All values below are estimates from a machine-learned model of what the named method would give, not calculations or measurements. Some random noise has been added.

Checked the ML-predicted HSE Eb (energy released on pairing) for neutral pair from neutral constituents for a complex of Pd at a substitutional site and In at a substitutional site in Ge and got 0.75 eV.
The ML-predicted r²SCAN result for the energy of segregation (dopant at the optimal interface site minus dopant in the semiconductor) of one Ti atom in an interstitial position where YPt3 (relaxed from COD 1537937) meets Ge (110) (remark: an idealized interface) is -2.0 eV.
Based on ML-predicted HSE, the binding energy (positive if they attract) (between neutral defects) for a $\mathrm{C_{Se}}$-$\mathrm{Ti_{i}}$ pair in cubic ZnSe is estimated at about 4.8 eV.
For a single SnTe2V defect in Si (remark: all defects neutral), the ML-predicted HSE overall binding energy is about 6.3 eV.
The ML-predicted HSE result for the association energy (positive if bound) for neutral defects of a vacancy of B next to Br on N's site in h-BN (P63/mmc) is 9.9 eV.
If you need the binding energy of the complex (positive if bound) for neutral pair from neutral constituents for a nearest-neighbor H_O–Si_O pair in cubic yttrium oxide, ML-predicted HSE gives 0.9 eV.
With exchange and correlation described by ML-predicted HSE, the neutral-pair binding energy (positive when the pair is more stable than its separate neutral parts) for a complex of substitutional Se on the Mo site and an extra H atom on the monolayer at nearest-neighbour separation in 1L-MoTe2 is 0.9 eV.
Note that the ML-predicted r2SCAN+rVV10 work of separation after relaxation for TiN (001)/fluorite-structured CaF2 (110) with 6.0 Cl atoms per square nanometre between film and substrate (remark: this method failed a lab check: a work of adhesion's change between two substrates) is 0.7 J/m2.
Density functional theory with ML-predicted HSE puts the binding energy (positive if they attract) (between neutral defects) for the (Sc_i + Nb_In) complex in InP at 0.63 eV.
